Calculated results with some random noise added

{"formula": "monoclinic HfO2", "sg": "P21/c", "case": "Mg on Hf's site next to interstitial H", "xc": "approximate HSE06", "ε(-1/-3) − E_V [eV]": 5.15}